Crystal & Symmetry & Theory & Estimated band gap [eV] \\
\hline
Ca$_4$Hf$_3$MgMo$_4$Nb$_2$ & #140 & ML-r²SCAN & 0.00 \\